Properties predicted by machine learning for known or invented materials:

WScC2 (space group #194), (10-13) surface by ML-DFT (r2SCAN) => work function 3.78 eV
Ni4ZrCsGe4 (space group #123), (001) surface by ML-DFT (r2SCAN) => work function 1.34 eV